Estimates, from a fitted model

Columns: ML-estimated heat of formation [eV/atom]; ML-estimated highest phonon frequency [THz]
Nb₅Zn₃: -0.11 8.5
Zn₄N: 0.09 13
Mn₃SrI₈: -1.0 5.4
sulfuryl chloride: -0.8 36
Ca₃ZrO₅: -3.5 21
ReH₄PO₄: -1.3 88
Ag₆PSe₅Br: -0.22 11
Ca₂CoAs₃O₁₁: -2.0 28
La₀.₉₈Cr₀.₈Fe₀.₂O₃: -3.1 22
Sc6PSe5: -1.9 9.7
thallium(III) bromide (C2/m, No. 12): -0.58 6.5
Ce₂Rh (Fd3̄m, No. 227): -0.57 5.0
Ba₂Li₂Ga₄O₉: -2.5 24
SmF₂ (I4/mmm, No. 139): -3.9 9.9
Mg₀.₇₇Cu₁.₂₃O₂ (P6₃mc, No. 186): -1.6 18
CeZr₂O₆ (C2/m, No. 12): -3.7 22
ClLuS: -2.4 9.5
Eu₁₀S₃O₁₂: -3.2 13
B₆W: -0.20 32
BiCo: 0.10 7.1
Ga₅Co₂: -0.27 9.1
Sc2V: -0.01 7.6
K3WO3N: -1.8 33
CaCrTe4: -0.68 7.4